Rough figures, taken from calculations and perturbed at random.

This section concerns Sn in place of Al or Ga at the interface of Al0.5Ga0.5As on GaAs(001) (1.56×10¹⁴ per cm²), whose dopant energy at the interface relative to that in bulk GaAs in approximate r2SCAN meta-GGA is about -0.04 eV.
Using approximate r2SCAN meta-GGA, we find that the ΔE_seg (bulk Ge → interface) for C_Ge or C_Si at the Ge/Si(001) interface (0.84·10¹⁴ at./cm²) is -0.41 eV.
The dopant energy at the interface relative to that in bulk Si0.25Ge0.75 for Li as an interstitial at the interface of Ge on Si0.25Ge0.75(001) (1.59×10¹⁴ per cm²) (remark: the alloy is an ordered stand-in), according to approximate HSE06 hybrid DFT, is 0.07 eV.
Using approximate HSE06 hybrid DFT, we find that the dopant energy at the interface relative to that in bulk Al0.25Ga0.75N for Te_N at the Al0.25Ga0.75N/GaN(0001) interface (2.85·10¹⁴ at./cm²) is about -0.21 eV.
Within the approximate HSE06 hybrid DFT approximation, the ΔE_seg (bulk Si → interface) for Tl_Ge or Tl_Si at the Ge/Si(110) interface (1.59·10¹⁴ at./cm²) takes the value -0.4 eV.
Q: What is the approximate r2SCAN meta-GGA dopant energy at the interface relative to that in bulk GaSb for Te_Sb at the InAs/GaSb(001) interface (1.33·10¹⁴ at./cm²)? A: -0.14 eV.
Within the approximate r2SCAN meta-GGA approximation, the ΔE_seg (bulk Si → interface) for Sb in place of Si at the interface of GaP on Si(001) (1.69×10¹⁴ per cm²) takes the value about 0.0 eV.
The dopant energy at the interface relative to that in bulk Si0.25Ge0.75 for Tl in place of Ge or Si at the interface of Ge on Si0.25Ge0.75(001) (1.59×10¹⁴ per cm²) (remark: the alloy is an ordered stand-in), according to approximate r2SCAN meta-GGA, is -0.09 eV.
In this work, the ΔE_seg (bulk Ge → interface) for Tl_Ge or Tl_Si at the Ge/Si(001) interface (1.69·10¹⁴ at./cm²) at the approximate r2SCAN meta-GGA level is about 0.08 eV.
With approximate r2SCAN meta-GGA, the dopant energy at the interface relative to that in bulk Si0.25Ge0.75 for substitutional P on Ge or Si sites at the Ge/Si0.25Ge0.75(001) interface (1.59·10¹⁴ at./cm²) (remark: the alloy is an ordered stand-in) is about 0.0 eV.
The approximate r2SCAN meta-GGA data give the dopant energy at the interface relative to that in bulk GaAs for Cu as an interstitial at the interface of In0.5Ga0.5P on GaAs(001) (0.78×10¹⁴ per cm²) as -0.23 eV.
With approximate r2SCAN meta-GGA, the ΔE_seg (bulk Si → interface) for interstitial Cl at the Ge/Si(110) interface (0.8·10¹⁴ at./cm²) (remark: another sort of site lies lower) is -0.27 eV.
